Surrogate-model predictions

surrogate hybrid DFT (HSE06) predicts that the Ta_Sc-H_i complex in C-type Sc2O3 has a binding energy (positive if they attract) (Ta_Sc(0) + H_i(-1) → Ta_Sc–H_i(-1)) of 0.32 eV.
estimated hybrid DFT (HSE06) gives the As_Hf-Lu_Hf complex in HfO2 [Pca2_1] (remark: shallow levels aren't counted) a transition level above valence band (-2/-4) of 5 eV.
surrogate hybrid DFT (HSE06) gives the Al_W-Ti_W complex in 2H-WSe2 [P6_3/mmc] a binding energy (positive if they attract) (between neutral defects) of 0.34 eV.
ML-estimated hybrid DFT (HSE06) gives P on C's site next to interstitial O in C [Fd-3m] (remark: shallow levels aren't counted) a transition level above valence band (+1/-1) of 2.57 eV.
surrogate hybrid DFT (HSE06) predicts that the Ge_Si-Mg_Si complex in hafnon (HfSiO4) has a binding energy (positive if they attract) (between neutral defects) of 0.19 eV.
ML-hybrid DFT (HSE06) predicts that the Br_O-Hf_Ge complex in hexagonal GeO2 (remark: shallow levels aren't counted) has a transition level above valence band (+1/0) of 4.88 eV.
estimated hybrid DFT (HSE06) predicts that Pd hopping between interstitial positions in wurtzite GaN (q=+3) has a migration barrier of 1.62 eV.
surrogate hybrid DFT (HSE06) predicts that the Ta–vacancy pair moving on the Al sublattice in zinc blende AlAs (q=-1) has a migration barrier of 2.15 eV.